Formula, Space group, Case, Theory, Remark, Result
orthorhombic RbCuPtS3, No. 63, -, ML-r²SCAN, -, bulk modulus 41 GPa
monoclinic LaB3Hf2Ta2N10, No. 6, -, ML-r²SCAN, -, shear modulus 106 GPa
"β-(In0.125Ga0.875)2O3/β-AlIn0.25Ga0.75O3 heterostructure, coherently strained to (001)-oriented β-Al0.5In0.25Ga1.25O3", -, -, an ML model of a dielectric-dependent hybrid + SOC, this method failed a lab check, hole barrier from the first layer into the second 0.1 eV
monoclinic Sr6Pd5O15(100) slab, No. 5, -, ML-r²SCAN, -, surface energy 1.0 J/m2
monoclinic Ge3N4, No. 12, -, ML-r²SCAN, -, shear modulus 90 GPa
BaTi2O5(001) (C2)/BaSnO3(100) (Pm-3m) heterojunction, -, -, ML-r2SCAN+rVV10 with HSE06 band edges, -, valence offset (film less substrate) 0.1 eV
Cu4BeSi2Se7, Cc, (010) surface, ML-r²SCAN, -, ionization energy 5.1 eV
"non-crystalline tantalum calcium aluminum boron oxynitride (Ca/(Ta+Ca+Al+B) = 0.3, Al/(Ta+Ca+Al+B) = 0.23, B/(Ta+Ca+Al+B) = 0.15, N/(N+O) = 0.54)", -, -, ML-r²SCAN, a learned potential made the glass, static dielectric constant 14
Y(10-10)–ML TiS3 interface, -, -, ML-r2SCAN+rVV10, -, unrelaxed work of separation 6.3 J/m²
Sn2FeSbO6, P21/c, "(001) surface, from the bulk band edges", ML-HSE06, -, ionization energy 5.2 eV
monoclinic YTi2Ni8, No. 12, -, ML-r²SCAN, -, predicted band gap 0.0 eV
Ni(111) on top of BaWO4(101) (scheelite structure), -, -, ML-r2SCAN+rVV10 with HSE06 band edges, -, electron barrier 2.5 eV
monoclinic ordered Sr0.5Ca1.5NCl, No. 6, -, ML-r²SCAN, -, hole mass 12 m_e
ZrFe4Be8, I4/mmm, -, ML-r²SCAN, -, energy of formation -0.2 eV/atom
PtCoO2(01-12) (R-3m)/Al(111) (Fm-3m) interface, -, -, ML-r2SCAN+rVV10, this method failed a lab check, work of separation 2.9 J/m²
F-43m CdTe(110) on I4/mmm Ca4Sb2O(001), -, -, ML-r2SCAN+rVV10 with HSE06 band edges, -, valence offset (film less substrate) -0.6 eV